ML-HSE06 hybrid DFT predicts that CaV2O6 (space group C222, orthorhombic) has a predicted bandgap energy of 4.30 eV. ML-HSE06 hybrid DFT predicts that ZrCrSbS4 (space group Immm) has a predicted bandgap energy of 0.00 eV. ML-HSE06 hybrid DFT gives Ba(BF4)F (space group P2_1/m, monoclinic) a predicted bandgap energy of 10.12 eV. ML-DD-r2SCANH with spin-orbit coupling predicts that NaBiSe3 (space group Cc, monoclinic) has a predicted bandgap energy of 1.33 eV. ML-HSE06 hybrid DFT predicts that TlSe2F (space group C222_1, orthorhombic) has a predicted bandgap energy of 1.59 eV. ML-HSE06 hybrid DFT predicts that Na3ScU2Te6 (space group C2/m, monoclinic) has a predicted bandgap energy of 0.73 eV. ML-HSE06+D3 gives K2BiHCl6 (space group P-43m, cubic) a predicted bandgap energy of 4.31 eV. ML-HSE06 hybrid DFT predicts that Zr3RuO8 (space group P1, triclinic) has a predicted bandgap energy of 2.09 eV.